# Output of a DFT surrogate for possibly hypothetical materials

Cu3Te in I-4 | ML-r²SCAN | volume dependence of the magnetic moment, ∂ln m/∂ln V 1.2
hexagonal Nb5Fe3CoB11 in No. 189 | ML-r²SCAN | volume dependence of the magnetic moment, ∂ln m/∂ln V 2.4